Rough figures, taken from calculations and perturbed at random

approximate HSE06 run on monoclinic HfO2 (P21/c), nearest-neighbor pair of a H atom at an interstitial site and an In atom occupying a Hf site finished: 0/-2 thermodynamic level below the CBM = 1.28 eV